Estimates for ideal, clean interfaces

P6/mmm ScB2(10-11) on I4/mcm TiSb2(110) by ML-estimated r²SCAN+rVV10 → work of separation 2 J/m²
rhombohedral LiPb(101̄1) deposited on tetragonal Ta₂Si(101) by ML-estimated r²SCAN+rVV10 → work of separation 2 J/m²
cubic Sc₃InN(100) deposited on tetragonal LaOBr(001) by ML-estimated r²SCAN+rVV10 (remark: this method failed a lab check: work of separation) → work of separation 0.5 J/m²
Cmcm Sr3Sn2O7(100) on I-4 ZnAl2Te4(100) by ML-estimated r²SCAN+rVV10 → work of separation 0.3 J/m²
trigonal CaZn₂P₂(0001) deposited on rhombohedral KSmS₂(0001) by ML-estimated r²SCAN+rVV10 → work of separation 0.3 J/m²
cubic InP(100) deposited on cubic PrN(100) by ML-estimated r²SCAN+rVV10 → work of separation 1 J/m²
cubic Laves phase LuIr₂(111) deposited on hexagonal Re(101̄1) by ML-estimated r²SCAN+rVV10 → work of separation 5.3 J/m²
A15 W(110) deposited on orthorhombic Rh₂O₃(001) by ML-estimated r²SCAN+rVV10 (remark: this method failed a lab check: work of separation) → work of separation 5.4 J/m²
B2 ThTe(110) deposited on tetragonal Si₃Ge(112) [diamond structure (110)] by ML-estimated r²SCAN+rVV10 (remark: this method failed a lab check: work of separation) → work of separation 2.2 J/m²
R-3m RbLaO2(0001) on Fm-3m SnTe(100) by ML-estimated r²SCAN+rVV10 → work of separation 0.2 J/m²
P63/mmc Hf2S(0001) on Pnma NiSi(111) by ML-estimated r²SCAN+rVV10 → work of separation 4.7 J/m²
P213 CoSi(100) on P42/mnm MnF2(100) by ML-estimated r²SCAN+rVV10 (remark: this method failed a lab check: work of separation) → work of separation 0.7 J/m²
Pm-3n Mo3Ga(100) on P63/mmc VP(10-10) by ML-estimated r²SCAN+rVV10 → work of separation 3.8 J/m²
Pnma PtSi(100) on P6/mmm YbSi2(11-20) by ML-estimated r²SCAN+rVV10 → work of separation 2.4 J/m²
orthorhombic ScGe₂(010) deposited on cubic HfRu(110) by ML-estimated r²SCAN+rVV10 → work of separation 3.8 J/m²
α-Ti₃SiC₂(0001) deposited on cubic LaZn(110) by ML-estimated r²SCAN+rVV10 → work of separation 3 J/m²
face-centered cubic Pb(110) deposited on tetragonal Ni₃P(110) by ML-estimated r²SCAN+rVV10 → work of separation 1.6 J/m²
rhombohedral MgPSe₃(0001) deposited on trigonal SnSe₂(0001) by ML-estimated r²SCAN+rVV10 → work of separation 0.2 J/m²
antifluorite Rh₂P(110) deposited on tetragonal MnF₂(110) by ML-estimated r²SCAN+rVV10 (remark: this method failed a lab check: work of separation) → work of separation 0.6 J/m²
Au(001)/YAlO₃(010) interface by ML-estimated r²SCAN+rVV10 (remark: this method failed a lab check: a work of adhesion's change between two substrates) → work of separation 1.6 J/m²
cubic GaP(110) deposited on cubic KZnF₃(100) by ML-estimated r²SCAN+rVV10 → work of separation 1 J/m²
orthorhombic Ir₂Si(100) deposited on 413 MAX phase AlTi₄N₃(0001) by ML-estimated r²SCAN+rVV10 → work of separation 5.9 J/m²
C2/m Ni3Sn4(001) on Fd-3m ZnAl2O4(100) by ML-estimated r²SCAN+rVV10 (remark: this method failed a lab check: work of separation) → work of separation 1.5 J/m²
P6322 Ni3N(0001) on P63/mmc AlTi4N3(0001) by ML-estimated r²SCAN+rVV10 → work of separation 6.1 J/m²